Estimates from a network trained on simulations for real and hypothetical materials (not first-principles results).

According to ML-DFT (r2SCAN), aluminum arsenide (001) covered by Nb₃Sb has an interface energy E_int of 1.04 J/m^2.

At the ML-r2SCAN+rVV10 level, ordered Cs₀.₅Na₀.₅HgI₃ (R3̄) shows an E_form of -0.83 eV atom⁻¹.

According to ML-DFT (PBEsol), GaAlTi₅C₃ (R3m) has a bulk modulus of 161 GPa.

According to an ML model of the study of adsorption in HSE06+D4 (starting from r2SCAN's structures), the (1 0 0) face of Hf₅ThN₈ (P4₃32) has a HSE06-D4 Ead of S of -1.32 eV.

According to ML-DFT (r2SCAN), a neutral uranium monovacancy (VU) in Zr₃UC₄ (I4₁32) (in the uranium-rich limit) has a formation energy of 5.26 eV.

According to ML-DFT (r2SCAN), the (1 1 1) face of Sc₃CO₂ (Fddd) has a surface energy σ of 1.68 J/m^2.

According to ML-r2SCAN+rVV10, CsF (Fm-3m) has a bulk modulus of 28.2 GPa.

At the ML-DFT (r2SCAN) level, the (0001) surface of SrPdBi (P-6m2) shows an electron work function of 1.82 eV.

At the ML-DFT (r2SCAN) level, the (1 1 0) face of Pt₃Sr₂O₉ (I23) shows a surface energy σ of 1.12 J/m^2.

At the ML-r2SCAN+rVV10, without spin-orbit coupling, over all directions level, ZrTePb6Se4S3 (P21) shows an electron effective mass of 0.41 m_e.

At the ML-r2SCAN+rVV10 with HSE06 band edges level, a palladium monovacancy (VPd) in Pd₃P₂O₈ (P1̄) (remark: further charges may be stable) shows an acceptor level (0/-) above Ev of 0.61 eV.

At the ML model of a dielectric-dependent hybrid+SOC level, the interface of KTaₓSb₁₋ₓO₃ (x = 0.5) with LaGaₓSc₁₋ₓO₃ (x = 0.5) (substrate: PbSn₀.₇₅Ti₀.₂₅O₃(001)) (remark: this method failed a lab check) shows a CBO (LaGa₀.₅Sc₀.₅O₃ relative to KTa₀.₅Sb₀.₅O₃) of 1.94 eV.